Estimated by a model fitted to DFT

cubic Li₂Se(110)/monoclinic NdS₂(100); estimated r²SCAN+rVV10; separation work 0.71 J/m²
β-Ta₂N(0001)/hexagonal Ta₅N₆(0001); estimated r²SCAN+rVV10; separation work 3.66 J/m²
Ni(111)/Ta₂Si(101); estimated r²SCAN+rVV10 (remark: this method has passed no lab check, and failed one on pairs that react); ideal work of separation (W_sep) 4.44 J/m²
Sn(100)/BaF₂(110); estimated r²SCAN+rVV10 (remark: this method failed a lab check: a work of adhesion's change between two substrates); ideal work of separation (W_sep) 0.33 J/m²